Estimates, from a fitted model

For each compound: ML-estimated formation enthalpy [eV atom⁻¹]; ML-estimated volume per atom [Å^3]; ML-estimated Debye temperature [kelvin]
indium oxide In3O8 = -1.13 12.2 381
lutetium zinc iron oxide LuZnFe5O10 = -2.07 11.1 511
C3Al = 0.22 11.1 634
Br6 C6 = 0.10 21 168
Ho2Ti2S7 = -1.84 19.9 323
IrSi2 = -0.50 15.0 307
Cs2Se = -1.32 44 114
cerium oxide Ce2O (#139) = -2.07 23 246